Machine-learning estimates (not simulated directly)

Within ML-r2SCAN+rVV10, a-SbTeSe (atomic ratio Sb:Te:Se = 31:25:44) (remark: a learned potential made the glass) is found to have a formation energy per atom of -0.09 eV per atom.
Within ML-r2SCAN+rVV10, amorphous Ge25Te64Sb11 (remark: a learned potential made the glass) is found to have a Young modulus of 22.0 GPa.
Mo2AsPH2O12 (P21) was studied in ML-r2SCAN meta-GGA, where its effective mass of electrons equals 5.5 m0.
Within an ML model of the study of adsorption in HSE06+D4 (starting from r2SCAN's structures), a (102) slab of EuLu₂O₄ (Pnma) is found to have an O adsorption energy (HSE06+D4) of -1.10 eV.
Within ML-DFT (PBEsol), a (001) slab of Y₃IrAg (Fmmm) is found to have a workfunction of 3.24 eV.
wolframite-type zinc tungstate (010) on top of antifluorite sodium oxide (110) was studied in ML-r2SCAN+rVV10 with HSE06 band edges, where its hole barrier from ZnWO₄ into Na₂O equals -1.58 eV.
Fe3AsS3 (Cm) was studied in ML-r2SCAN+rVV10, where its predicted energy band gap equals 0.00 eV.
Within ML-HSE06 hybrid DFT, Sr2CaSb2 (P-3m1) is found to have a predicted energy band gap of 0.89 eV.
Within ML-r2SCAN+rVV10, quasi-harmonic to first order, Sb4O9 (P1) is found to have a r2SCAN-calculated average linear thermal expansivity at T = 300 K of 4.8 ppm/K.
Within ML-r2SCAN meta-GGA, KSn₂Ge₃ (C2/m) is found to have a predicted energy band gap of 0.00 eV.
Within ML-r2SCAN meta-GGA, CoFeB amorphous alloy (atomic ratio Co:Fe:B = 39:36:25) (remark: a learned potential made the glass) is found to have a density of 7.75 g/cm³.
Within ML-r2SCAN+rVV10 with HSE06 band edges, monoclinic magnesium metavanadate (001) on top of hexagonal chromium disilicide (101̄0) is found to have a hole barrier from MgV₂O₆ into CrSi₂ of -3.19 eV.
The (111) surface of W3B2 (P4/mbm) was studied in ML-DFT (PBEsol), where its specific surface energy equals 3.14 J/m².
Zr₂Pt₂Ge (P4/mbm) was studied in ML-r2SCAN meta-GGA, where its ħω_p equals 4.17 eV.
The (100) surface of Ba2AuIn4Ge3 (P-4m2) was studied in ML-r2SCAN meta-GGA, where its workfunction equals 3.58 eV.
Within an ML model of a dielectric-dependent hybrid + spin-orbit coupling, the β-Ga₂O₃/β-In₀.₅Al₁.₅O₃ heterojunction on β-Al₁.₂₅Ga₀.₇₅O₃(001) (remark: this method failed a lab check) is found to have a hole barrier from β-Ga₂O₃ into β-Al₁.₅In₀.₅O₃ of 0.16 eV.